Predictions of a model fitted to DFT for materials that may not exist (not first-principles results)

According to ML-r2SCAN+rVV10 with HSE06 band edges, Hf(0001) deposited on Ta2O5(100) has a Schottky barrier height for electrons of 0.73 eV.

According to ML-r2SCAN+rVV10 with HSE06 band edges, Tl(0001) deposited on TiO2-terminated BaTiO3(001) has a Schottky barrier height for electrons of -0.03 eV.

According to ML-r2SCAN+rVV10 with HSE06 band edges, Mo(110) on BaO-ended BaTiO3(001) (cubic perovskite structure) has a Schottky barrier height for electrons of 0.58 eV.

According to ML-r2SCAN+rVV10 with HSE06 band edges, Cr(110) deposited on SnO2(101) has a Schottky barrier height for electrons of -0.37 eV.

At the ML-r2SCAN+rVV10 with HSE06 band edges level, Rh(111) deposited on Y2SiO5(001) shows a Schottky barrier height for electrons of 3.71 eV.

According to ML-r2SCAN+rVV10 with HSE06 band edges, W(110) on GaPO4(01−12) (berlinite structure) has a Schottky barrier height for electrons of 2.50 eV.

According to ML-r2SCAN+rVV10 with HSE06 band edges, Ni(111) deposited on bixbyite-type In2O3(110) has a Schottky barrier height for electrons of -0.11 eV.

At the ML-r2SCAN+rVV10 with HSE06 band edges level, Cu(111) on ZrO2(110) (polar orthorhombic hafnia structure) shows a Schottky barrier height for electrons of 2.25 eV.